{"compound": "BaSrLaBiO6", "space_group": "P3_121", "method": "ML-r²SCAN", "conduction-band effective mass [m₀]": 0.66}
{"compound": "Sr6Zn4TeS11", "space_group": "C2/m", "method": "ML-r²SCAN+rVV10", "conduction-band effective mass [m₀]": 0.95}